Machine-learning estimates, not calculations

{"formula": "gallium(III) phosphide (GaP)", "sg": "F-43m", "case": "boron diffusing interstitially, zinc-blende, charge state 0", "xc": "estimated r2SCAN meta-GGA", "migration barrier [eV]": 0.93}
{"formula": "HZO (HfZrO4)", "sg": "Pc", "case": "lithium-for-zirconium substitution complexed with interstitial oxygen, an ordered alloy", "xc": "estimated HSE06 hybrid DFT", "remark": "shallow levels aren't counted", "transition level above valence band (+1/0) [eV]": 1.18}
{"formula": "wurtzite gallium(III) nitride", "sg": "P63mc", "case": "beryllium-for-gallium substitution complexed with a molybdenum-for-gallium substitution", "xc": "ML-HSE06 hybrid DFT", "binding energy (positive if they attract) (Be_Ga(-1) + Mo_Ga(+1) → Be_Ga–Mo_Ga(0)) [eV]": 0.58}
{"formula": "sinoite (disilicon dinitride oxide)", "case": "aluminum-for-silicon substitution complexed with a phosphorus-for-oxygen substitution", "xc": "ML-predicted HSE06 hybrid DFT", "remark": "shallow levels aren't counted", "transition level below conduction band (0/-1) [eV]": 4.43}
{"formula": "zinc-blende GeSi", "case": "bismuth-for-silicon substitution complexed with a carbon-for-germanium substitution, an ordered alloy", "xc": "ML-predicted HSE06 hybrid DFT", "binding energy (positive if they attract) (Bi_Si(+1) + C_Ge(0) → Bi_Si–C_Ge(+1)) [eV]": 0.31}
{"formula": "IGZO (InGaZnO4)", "sg": "P2/m", "case": "cadmium-for-indium substitution complexed with an yttrium-for-indium substitution, an ordered alloy", "xc": "ML-estimated HSE06 hybrid DFT", "binding energy (positive if they attract) (between neutral defects) [eV]": 0.1}
{"formula": "cubic boron arsenide", "sg": "F-43m", "case": "hafnium-for-boron substitution complexed with a silicon-for-arsenic substitution", "xc": "ML-estimated HSE06 hybrid DFT", "binding energy (positive if they attract) (Hf_B(+1) + Si_As(-1) → Hf_B–Si_As(0)) [eV]": 0.59}
{"formula": "4H-silicon carbide", "case": "lithium in an interstitial position complexed with oxygen in an interstitial position", "xc": "estimated HSE06 hybrid DFT", "remark": "shallow levels aren't counted", "transition level above valence band (+1/-1) [eV]": 2.14}
{"formula": "alpha-aluminum oxide", "case": "missing aluminum atom complexed with copper in an interstitial position", "xc": "ML-HSE06 hybrid DFT", "binding energy (positive if they attract) (v_Al(-1) + Cu_i(+2) → v_Al–Cu_i(+1)) [eV]": 3.64}
{"formula": "monoclinic zirconium dioxide", "case": "tungsten-for-zirconium substitution complexed with hydrogen in an interstitial position", "xc": "ML-estimated HSE06 hybrid DFT", "remark": "shallow levels aren't counted", "transition level above valence band (-2/-3) [eV]": 5.14}
{"formula": "zircon-type hafnium orthosilicate", "case": "niobium-for-hafnium substitution complexed with nickel in an interstitial position", "xc": "ML-estimated HSE06 hybrid DFT", "binding energy (positive if they attract) (Nb_Hf(-1) + Ni_i(0) → Nb_Hf–Ni_i(-1)) [eV]": 0.77}
{"formula": "monoclinic HfO2", "sg": "P21/c", "case": "As on O's site next to B on Hf's site", "xc": "ML-estimated HSE06 hybrid DFT", "binding energy (positive if they attract) (As_O(+7) + B_Hf(-1) → As_O–B_Hf(+6)) [eV]": 4.84}
{"formula": "rock-salt magnesia", "case": "chromium in an interstitial position complexed with potassium in an interstitial position", "xc": "surrogate HSE06 hybrid DFT", "binding energy (positive if they attract) (Cr_i(+2) + K_i(+1) → Cr_i–K_i(+3)) [eV]": -0.61}
{"formula": "hexagonal boron nitride", "case": "antisite boron on the nitrogen sublattice complexed with a titanium-for-boron substitution", "xc": "estimated HSE06 hybrid DFT", "binding energy (positive if they attract) (between neutral defects) [eV]": 1.75}
{"formula": "carbon (C)", "sg": "Fd-3m", "case": "cobalt diffusing interstitially, diamond-cubic, charge state +2", "xc": "ML-r2SCAN meta-GGA", "migration barrier [eV]": 1.05}
{"formula": "β-Si3N4", "sg": "P63/m", "case": "Ga on N's site next to interstitial Fe", "xc": "ML-HSE06 hybrid DFT", "remark": "shallow levels aren't counted", "transition level above valence band (0/-1) [eV]": 4.03}
{"formula": "2H-tungsten diselenide", "sg": "P63/mmc", "case": "chlorine-for-selenium substitution complexed with a magnesium-for-tungsten substitution", "xc": "estimated HSE06 hybrid DFT", "binding energy (positive if they attract) (Cl_Se(+1) + Mg_W(-2) → Cl_Se–Mg_W(-1)) [eV]": 1.72}
{"formula": "copper(I) oxide (Cu2O)", "sg": "Pn-3m", "case": "ruthenium diffusing interstitially, cuprite, charge state +1", "xc": "estimated r2SCAN meta-GGA", "migration barrier [eV]": 0.68}
{"formula": "2H-molybdenum disulphide", "case": "silicon-for-molybdenum substitution complexed with interstitial sulfur", "xc": "ML-predicted HSE06 hybrid DFT", "binding energy (positive if they attract) (Fermi level at the conduction band's bottom) [eV]": 0.92}
{"formula": "cubic gallium(III) arsenide", "case": "copper-for-gallium substitution complexed with potassium in an interstitial position", "xc": "ML-HSE06 hybrid DFT", "binding energy (positive if they attract) (Cu_Ga(-2) + K_i(+1) → Cu_Ga–K_i(-1)) [eV]": 0.85}
{"formula": "bixbyite indium(III) oxide", "case": "potassium-for-indium substitution complexed with a titanium-for-indium substitution", "xc": "estimated HSE06 hybrid DFT", "binding energy (positive if they attract) (between neutral defects) [eV]": 2.58}
{"formula": "zinc telluride (ZnTe)", "sg": "F-43m", "case": "sulfur diffusing interstitially, zinc-blende, charge state +1", "xc": "ML-predicted HSE06 hybrid DFT", "migration barrier [eV]": 0.69}
{"formula": "cadmium telluride (CdTe)", "sg": "F-43m", "case": "diffusion of the F_Te-V_Te complex, zinc-blende, charge state -1", "xc": "ML-r2SCAN meta-GGA", "migration barrier [eV]": 1.76}
{"formula": "diamond cubic silicon", "case": "chromium in an interstitial position complexed with hydrogen in an interstitial position", "xc": "surrogate HSE06 hybrid DFT", "binding energy (positive if they attract) (Fermi level at the valence band's top) [eV]": 0.26}
{"formula": "w-aluminum nitride", "case": "strontium-for-aluminum substitution complexed with carbon in an interstitial position", "xc": "ML-HSE06 hybrid DFT", "binding energy (positive if they attract) (Fermi level at mid-gap) [eV]": 0.89}
{"formula": "alpha-quartz SiO2", "sg": "P3221", "case": "B on Si's site next to Ca on Si's site", "xc": "ML-HSE06 hybrid DFT", "binding energy (positive if they attract) (B_Si(-1) + Ca_Si(-2) → B_Si–Ca_Si(-3)) [eV]": -1.44}
{"formula": "germania (GeO2)", "sg": "P42/mnm", "case": "iron diffusing interstitially, rutile, charge state 0", "xc": "ML-estimated r2SCAN meta-GGA", "migration barrier [eV]": 0.42}
{"formula": "hexagonal La2O3", "sg": "P-3m1", "case": "Mn on La's site next to interstitial H", "xc": "estimated HSE06 hybrid DFT", "binding energy (positive if they attract) (Mn_La(+2) + H_i(+1) → Mn_La–H_i(+3)) [eV]": 0.27}
{"formula": "wurtzite zinc(II) oxide", "case": "missing oxygen atom complexed with nitrogen in an interstitial position", "xc": "estimated HSE06 hybrid DFT", "remark": "shallow levels aren't counted", "transition level above valence band (+1/-1) [eV]": 2.36}
{"formula": "rutile (titania)", "case": "indium-for-titanium substitution complexed with a sulfur-for-oxygen substitution", "xc": "ML-estimated HSE06 hybrid DFT", "binding energy (positive if they attract) (In_Ti(-1) + S_O(+8) → In_Ti–S_O(+7)) [eV]": 0.48}